Estimates, from a fitted model

Table. ML-estimated band gap [electronvolts].
K3CaO3 (No. 14) 3.44
Cu2GeNiS4 1.44
Sr0.993Cd0.007Te 3.71
NaYSe2 (No. 166) 3.23
AgInS1.7Se0.3 (No. 122) 1.76
Tl4Ag9(InS3)4 1.64
Gd0.1Ho0.9N 1.62
BaNi(CO3)2 (No. 166) 4.19
Ba3BiS3F3 1.92
Y2SnSe5 0.85
Ge0.23Sn0.77O 1.49
CeCs2Sb2S7 1.78
Ti0.92Cu2Re0.08O4 1.99
Rb0.02K1.98ZnBr4 5.20
CaTe2 1.33
Cs2Sn(PS3)2 2.78
Tb3Si2S8Cl0.02Br0.98 2.89
Cs4GeSe4 2.48
AgGa2PSe2 1.74
Zn2H18P9C3Cl7 4.05
Ba4LuNb5O18 3.58
K2HgF4 4.63
Rb2MgOsO6 1.47
Si0.4Sn0.6ZnAg2Se4 1.61
K2CsPdF5 3.22
Sm3Fe(SO)3 1.35
PbCl1.9Br0.1 4.30
Gd(AlTe2)3 1.44
SnZr2S4 0.89
AgGa0.3In0.7S2 2.10
Rb0.85Cs0.15I 5.69
Cd0.79Zn0.21O 2.50